A fitted model's guesses (not first-principles results).

With ML-DFT-r2SCAN, we obtain for HfZr2Ti6Rh27 (P-1) an average linear thermal expansion coefficient at 300 K of 8.5 ppm/K.